Machine-learning estimates, not calculations

Q: What does surrogate r²SCAN+rVV10 give for PdS(001) covered by HfPdSn(100)?
A: The ideal work of separation is 2.87 J/m2.

Task: estimate the surrogate r²SCAN+rVV10 result for SiSe2(010) covered by CdGeAs2(100).
Answer: ideal work of separation 0.29 J/m2

Task: estimate the surrogate r²SCAN+rVV10 result for Co(0001) on LaGaO3(100) (orthorhombic perovskite structure) (remark: this method failed a lab check: a work of adhesion's change between two substrates).
Answer: ideal work of separation 1.6 J/m2

Task: estimate the surrogate r²SCAN+rVV10 result for F-43m BAs(110) on Cmcm TlI(010).
Answer: ideal work of separation 0.33 J/m2

Q: What does surrogate r²SCAN+rVV10 give for SrMg(100) covered by PdAs2(100)?
A: The ideal work of separation is 2.38 J/m2.

Q: What does surrogate r²SCAN+rVV10 give for TbHg(111) covered by Fe3C(010)?
A: The ideal work of separation is 3.2 J/m2.

Q: What does surrogate r²SCAN+rVV10 give for TiSi(001) covered by NbIr(101)?
A: The ideal work of separation is 3.84 J/m2.

Task: estimate the surrogate r²SCAN+rVV10 result for the La(001)/Ti-terminated Ti2SnC(0001) (211 MAX structure) interface (remark: this method has passed no lab check, and failed one on pairs that react).
Answer: ideal work of separation 2.51 J/m2

Q: What does surrogate r²SCAN+rVV10 give for La2O2S(0001) covered by Ti3AlC2(0001) (remark: this method failed a lab check: work of separation)?
A: The ideal work of separation is 2.04 J/m2.

Q: What does surrogate r²SCAN+rVV10 give for Hf2N2S(01-11) covered by TaSb2(001) (remark: this method failed a lab check: work of separation)?
A: The ideal work of separation is 1.84 J/m2.

Q: What does surrogate r²SCAN+rVV10 give for KLaTe2(01-12) covered by Ag5SbS4(110)?
A: The ideal work of separation is 1.03 J/m2.

Task: estimate the surrogate r²SCAN+rVV10 result for Ge(110) covered by LaCuOS(102).
Answer: ideal work of separation 1.15 J/m2

Task: estimate the surrogate r²SCAN+rVV10 result for Fd-3m Si(111) on P-3m1 Mg3Sb2(0001).
Answer: ideal work of separation 1.52 J/m2

Task: estimate the surrogate r²SCAN+rVV10 result for CeO2(111) covered by hexagonal GaN(11-20).
Answer: ideal work of separation 1 J/m2

Task: estimate the surrogate r²SCAN+rVV10 result for Pm-3n Nb3Ge(110) on Pnma Sr3SiO(001) (remark: this method failed a lab check: work of separation).
Answer: ideal work of separation 1.95 J/m2

Task: estimate the surrogate r²SCAN+rVV10 result for VH2(111) covered by YGe3(010).
Answer: ideal work of separation 1.97 J/m2

Task: estimate the surrogate r²SCAN+rVV10 result for P-6m2 ZrTe(10-11) on P63/mmc Pt2B(0001).
Answer: ideal work of separation 3.27 J/m2

Task: estimate the surrogate r²SCAN+rVV10 result for Sb2Se3(101) covered by Zr5Ge3(10-10) (remark: this method failed a lab check: work of separation).
Answer: ideal work of separation 2.83 J/m2

Q: What does surrogate r²SCAN+rVV10 give for the AgMg(110)/Al-terminated LiAlO2(101) (γ-LiAlO2 structure) interface (remark: this method failed a lab check: a work of adhesion's change between two substrates)?
A: The ideal work of separation is 1.58 J/m2.

Task: estimate the surrogate r²SCAN+rVV10 result for Rb3AuO(110) covered by AlB2-type YSi2(10-10) (remark: this method failed a lab check: work of separation).
Answer: ideal work of separation 0.37 J/m2

Q: What does surrogate r²SCAN+rVV10 give for ThN(100) covered by Au(111)?
A: The ideal work of separation is 2.65 J/m2.

Q: What does surrogate r²SCAN+rVV10 give for TbZn(100) covered by HfSiS(001)?
A: The ideal work of separation is 2.29 J/m2.

Task: estimate the surrogate r²SCAN+rVV10 result for Ba2ZnO3(001) covered by WSi2(101) (remark: this method failed a lab check: work of separation).
Answer: ideal work of separation 1.34 J/m2

Q: What does surrogate r²SCAN+rVV10 give for Si(110) covered by ScSb(100) (remark: this method failed a lab check: work of separation)?
A: The ideal work of separation is 1.36 J/m2.

Task: estimate the surrogate r²SCAN+rVV10 result for K(111) covered by Pt(111).
Answer: ideal work of separation 1.82 J/m2

Task: estimate the surrogate r²SCAN+rVV10 result for TaNi3(001) covered by Ni(111).
Answer: ideal work of separation 4.75 J/m2

Q: What does surrogate r²SCAN+rVV10 give for CaCd2Sb2(10-11) covered by NiSb(10-11) (remark: this method failed a lab check: work of separation)?
A: The ideal work of separation is 1.26 J/m2.

Q: What does surrogate r²SCAN+rVV10 give for Cs2S3(010) covered by YMg(100) (remark: this method failed a lab check: work of separation)?
A: The ideal work of separation is 2.69 J/m2.

Q: What does surrogate r²SCAN+rVV10 give for Xe(111) covered by PrHg(100) (remark: this method failed a lab check: work of separation)?
A: The ideal work of separation is 0.38 J/m2.

Q: What does surrogate r²SCAN+rVV10 give for P4132 Ta3Al2C(100) on Fm-3m Rb2PbCl6(100) (remark: this method failed a lab check: work of separation)?
A: The ideal work of separation is 1.62 J/m2.

Task: estimate the surrogate r²SCAN+rVV10 result for YInO3(10-10) covered by IrO2(110) (remark: this method failed a lab check: work of separation).
Answer: ideal work of separation 1.95 J/m2

Task: estimate the surrogate r²SCAN+rVV10 result for C2/m NbTe2(20-1) on P63/mcm Zr5Si3(10-11).
Answer: ideal work of separation 1.89 J/m2